Estimates, from a fitted model

# ML-estimated formation enthalpy [eV/atom]; ML-estimated Debye characteristic temperature [kelvins]
Sr4AsBr3N2Cl2: -1.83 220
YFeSe3: -1.23 230
Sb3Ge2: 0.00 210
Ca2SbHO5: -2.44 450
Ta2Bi2O9: -2.29 320
SmFeS3: -1.48 310
BaTbCl5: -2.78 220
NCuSi2: -0.14 520